Estimated by a model fitted to DFT

| Compound | Space group | System | Functional | Result |
|---|---|---|---|---|
| rhombohedral LaAlO3 | R-3c, no. 167 | pair made of an In substitutional on Al and a Mo substitutional on La | ML-HSE06 | association energy for neutral pair from neutral constituents (energy cost of separating the pair) 0.2 eV |
| bixbyite In2O3 | Ia-3, no. 206 | pair made of a Sc substitutional on In and Li at an interstitial site | surrogate HSE06 | association energy for Sc_In^0 + Li_i^+ -> (Sc_In-Li_i)^+ (energy cost of separating the pair) 0.1 eV |
| 4H-SiC | - | pair made of a C vacancy defect and Na at an interstitial site | ML-HSE06 | association energy for Vac_C^- + Na_i^+ -> (Vac_C-Na_i)^0 (energy cost of separating the pair) 1.9 eV |
| baddeleyite-type HfO2 | - | pair made of a Te substitutional on O and C at an interstitial site | estimated HSE06 | association energy for Te_O^2+ + C_i^4+ -> (Te_O-C_i)^6+ (energy cost of separating the pair) -0.81 eV |
| quartz (SiO2) | P3_221, no. 154 | pair made of a Zn substitutional on Si and an O self-interstitial | ML-estimated HSE06 | association energy for Zn_Si^+ + O_i^+ -> (Zn_Si-O_i)^2+ (energy cost of separating the pair) 1.91 eV |
| beta-Ga2O3 | C2/m, no. 12 | pair made of a Mo substitutional on Ga and a N substitutional on O | surrogate HSE06 | association energy for Mo_Ga^+ + N_O^- -> (Mo_Ga-N_O)^0 (energy cost of separating the pair) 0.84 eV |
| zinc-blende SiGe | F-43m, no. 216 | pair made of a Be substitutional on Ge and F at an interstitial site, chemically ordered alloy | surrogate HSE06 | association energy for neutral pair from neutral constituents (energy cost of separating the pair) 2.22 eV |
| rutile TiO2 | - | pair made of an As substitutional on O and an O vacancy defect | estimated HSE06 | association energy for As_O^- + Vac_O^2+ -> (As_O-Vac_O)^+ (energy cost of separating the pair) 0.68 eV |
| cubic Y2O3 | - | pair made of a B substitutional on Y and a Hf substitutional on Y | ML-HSE06 | association energy for Fermi level in the middle of the gap (energy cost of separating the pair) 0.36 eV |
| hafnium zirconium oxide HfZrO4 | Pc, no. 7 | pair made of a Zr vacancy defect and Li at an interstitial site, chemically ordered alloy | ML-HSE06 | association energy for Vac_Zr^2- + Li_i^+ -> (Vac_Zr-Li_i)^- (energy cost of separating the pair) 2.3 eV |
| wurtzite ZnO | - | pair made of a Cl substitutional on O and a Zn self-interstitial | ML-predicted HSE06 | association energy for neutral pair from neutral constituents (energy cost of separating the pair) -0.62 eV |
| monoclinic ZrO2 | P21/c | C on Zr's site next to W on Zr's site | surrogate HSE06 | association energy for C_Zr^2- + W_Zr^0 -> (C_Zr-W_Zr)^2- (energy cost of separating the pair) 0.64 eV |
| 2H-MoS2 | P6_3/mmc, no. 194 | pair made of a C substitutional on Mo and a Ga substitutional on Mo | estimated HSE06 | association energy for Fermi level at the valence band maximum (energy cost of separating the pair) 0.7 eV |
| wurtzite AlN | P63mc | C on Al's site next to interstitial Co | ML-estimated HSE06 | association energy for C_Al^3- + Co_i^0 -> (C_Al-Co_i)^3- (energy cost of separating the pair) 3.59 eV |
| zinc-blende AlAs | - | pair made of a C substitutional on Al and Ni at an interstitial site | estimated HSE06 | association energy for Fermi level at the conduction band minimum (energy cost of separating the pair) 0.82 eV |
| C | Fd-3m, no. 227 | pair made of Bi on a lattice site and O on a lattice site | ML-predicted HSE06 | association energy for Bi_C^0 + O_C^0 -> (Bi_C-O_C)^0 (energy cost of separating the pair) 5.08 eV |
| ZB GaAs | - | pair made of an In substitutional on Ga and a Si substitutional on Ga | ML-estimated HSE06 | association energy for neutral pair from neutral constituents (energy cost of separating the pair) 0.02 eV |
| Si-I | - | pair made of Pt on a lattice site and Cu at an interstitial site | surrogate HSE06 | association energy for Fermi level at the valence band maximum (energy cost of separating the pair) 0.05 eV |
| indium gallium zinc oxide InGaZnO4 | P2/m, no. 10 | pair made of a Ca substitutional on In and Na at an interstitial site, chemically ordered alloy | estimated HSE06 | association energy for Ca_In^0 + Na_i^+ -> (Ca_In-Na_i)^+ (energy cost of separating the pair) 0.19 eV |
| zinc-blende ZnS | F-43m, no. 216 | pair made of a Ca substitutional on Zn and an O substitutional on S | estimated HSE06 | association energy for Ca_Zn^0 + O_S^0 -> (Ca_Zn-O_S)^0 (energy cost of separating the pair) 0.67 eV |
| cubic Sc2O3 | Ia-3 | Ca on Sc's site next to Mo on Sc's site | ML-estimated HSE06 | association energy for Ca_Sc^- + Mo_Sc^2+ -> (Ca_Sc-Mo_Sc)^+ (energy cost of separating the pair) 0.63 eV |
| ZrSiO4 | I4_1/amd, no. 141 | pair made of a Hf substitutional on Si and a N substitutional on O | estimated HSE06 | association energy for Hf_Si^0 + N_O^0 -> (Hf_Si-N_O)^0 (energy cost of separating the pair) -0.04 eV |
| α-GaN | - | pair made of an I substitutional on N and a Sc substitutional on Ga | ML-HSE06 | association energy for I_N^0 + Sc_Ga^0 -> (I_N-Sc_Ga)^0 (energy cost of separating the pair) 0.28 eV |
| hafnon (HfSiO4) | - | pair made of a La substitutional on Si and an Y substitutional on Hf | surrogate HSE06 | association energy for Fermi level at the conduction band minimum (energy cost of separating the pair) -0.33 eV |